crystal & space group & theory & shear modulus of elasticity [GPa] \\
\hline
Li$_2$GdSiAs$_3$ & #12 & ML-r²SCAN+rVV10 & 30.2 \\
Zn$_2$Al$_{17}$ & #166 & ML-DFT-r2SCAN & 33.4 \\
VCoGa$_2$ & #123 & ML-DFT-r2SCAN & 87 \\
TaNb$_3$N & #10 & ML-DFT-r2SCAN & 84 \\